Note: every value here is a machine-learned estimate of the named method's result; none was calculated or measured. Some random noise has been added.

In the case of substitutional Sn located at the Si(001)/VGe2 boundary (remark: an idealized interface), the bulk-to-interface transfer energy (dopant energy at the best interface site minus that in the semiconductor) from estimated r2SCAN is -0.38 eV.
For Au at an interstitial site at the junction of Nb (bcc) and Si(110) (remark: an idealized interface), estimated r2SCAN gives the dopant segregation energy (positive if the dopant prefers the semiconductor interior to every interface site) as -3.3 eV.
The entry for Cr at an interstitial site at the Si(001) face beneath a layer of ZrAg (relaxed from COD 1509569) (remark: an idealized interface) records the estimated r2SCAN interfacial segregation energy (energy at the preferred interface site, taking the semiconductor interior as zero) as about -3.21 eV.
Modelling substitutional Se on the Si site at the interface of PdGe on Si(111) (remark: an idealized interface) with estimated r2SCAN, one finds that the bulk-to-interface transfer energy (dopant energy at the best interface site minus that in the semiconductor) is -1.7 eV.
The minimum segregation energy (interface minus semiconductor interior, at the most favourable site) obtained with estimated r2SCAN for the Sc_i defect at the interface that Si(110) forms with HfRh3 (remark: an idealized interface) is about -3.26 eV.
